In place of calculations or measurements, all entries below give a machine-learned model's estimate of what the named method would yield. Some random noise has been added.

For the V_Zn defect and the V_Zn defect on neighbouring sites in ZnTe (F-43m), the pair binding strength (energy by which the neutral pair lies below its separate neutral constituents) expected from ML-predicted HSE06 is 0.66 eV.
The work of separation (relaxed, with the impurity staying on whichever surface gives the lower energy) obtained with ML-predicted r2SCAN for an interface holding 7.8 atoms of N per square nanometre between RuAl(110) and WB(112) (α-MoB structure) (remark: not checked against measurements) is 2.52 J/m².
Estimated separation energy per unit area (after relaxation, impurity kept on the side that minimizes the energy) for the interface between Rh(111) and YF3(010) (β-YF3 structure) containing H at 13.6 atoms per nm² (remark: not checked against measurements) (ML-predicted r2SCAN): about 0.1 J/m².
The ML-predicted HSE06 number for the binding energy (energy released when two neutral defects form a neutral pair) of a pair of adjacent defects in GeO2 (P3121) comprising the Na-on-Ge substitution and substitutional Cr on the Ge site is 2.7 eV.
If ML-predicted r2SCAN is used for a substitutional B atom at the interface that Si(110) forms with FeB4 (remark: an idealized interface), the resulting dopant segregation energy (best interface site relative to the semiconductor interior, negative if the interface is preferred) is -0.9 eV.
For interstitial Na held at a dopant-vacancy complex of composition S2V in Ge (Fd-3m) (remark: all defects neutral), ML-predicted HSE06 gives the interstitial-to-cluster binding energy as 2.31 eV.
As for Zn on a host lattice site at the interface of NiGa on Ge(001) (remark: an idealized interface), the interfacial segregation energy with ML-predicted r2SCAN comes out at -0.6 eV.
For the nearest-neighbour configuration of Sn at a site normally held by Mo and the Co_Mo substitutional defect in bulk 2H-MoS2, we find the ML-predicted HSE06 binding energy (neutral pair relative to its separate neutral parts, positive if bound) to be about 0.5 eV.
Within the ML-predicted HSE06 approximation, the neutral-state binding energy for the nearest-neighbour pair of Mn substituting for Al and an extra H atom between lattice sites in θ-Al2O3 takes the value 1.7 eV.
